# ML estimates for real and hypothetical materials

Within ML-r²SCAN+rVV10 with HSE06 band edges, 1L-h-BN on an Ir(111) electrode (remark: this method failed a lab check) is found to have a Schottky barrier height for electrons of 3.76 eV.
Within ML-r²SCAN, amorphous Co79Ge11P10 (remark: a learned potential made the glass; the modulus is about 15% above a fully relaxed glass's) is found to have a Young modulus of 149 GPa.
Within ML-PBEsol, VCrAlC (space group P63mc) is found to have an electrical resistivity at 300 K of 40.5 μΩ cm.
Tm2GeTe4 (space group Pc) was studied in ML-HSE06 (remark: 4f levels left out), where its estimated band-gap energy equals 1.13 eV.
Titanium incorporated on the tantalum sublattice in ScTaO4 (space group P2/c) was studied in an ML model of the study of a defect (r²SCAN, against HSE06's band edges) (remark: further charges may be stable), where its defect formation energy for a midgap Fermi level, minimized over the allowed atomic chemical potentials equals -0.03 eV.
Within ML-r²SCAN+rVV10, the (As_In + In_As) defect complex in In2AsN (space group I-42d) (charge: 0) is found to have an energy cost of swapping two nearby atoms of 2.85 eV.
amorphous Si0.65H0.25N0.1 (mass density 2.355 g cm⁻³) was studied in ML-r²SCAN+rVV10 (remark: a learned potential made the glass), where its formation energy per atom (E_form) equals 0.04 eV atom⁻¹.
Within ML-r²SCAN+rVV10, a Re(0001) coating on MoSi2(001) (remark: this method failed a lab check) is found to have a W_sep of 4.68 J m-2.
Within ML-HSE06, fluorine incorporated on the sulfur sublattice in GeS (space group Pnma) (remark: further charges may be stable) is found to have an acceptor ionization energy (0/-) of 1.26 eV.
Within ML-r²SCAN+rVV10, amorphous Hf0.46Lu0.45Si0.09OxNy (N/(N+O) = 0.13) (remark: a learned potential made the glass) is found to have a mass density ρ_m of 8.98 g/cc.
CrI2·2H2O (space group C2/m) was studied in ML-r²SCAN+U, where its estimated band-gap energy equals 1.23 eV.
Within ML-r²SCAN, the (111) surface of Zn3Ga4Sn2Rh3 (space group P4/mmm) is found to have a WF of 4.33 eV.
the RbHf8Pd7S8(001) surface (space group P-1) was studied in ML-r²SCAN, where its surface formation energy equals 0.25 J m-2.
GaN covered by a-Ba0.7Nb0.3O1.45 was studied in ML-r²SCAN with hybrid band edges (remark: a learned potential made the glass; this method failed a lab check), where its electron barrier from the semiconductor into the insulator equals 1.47 eV.
Within ML-LDA, the (221) surface of Pd3Mg (space group P4/mmm) is found to have a WF of 4.89 eV.
Ba10Ca4CuCr5O30 (space group I4/m) was studied in ML-r²SCAN+U, where its formation energy from the elements equals -2.69 eV atom⁻¹.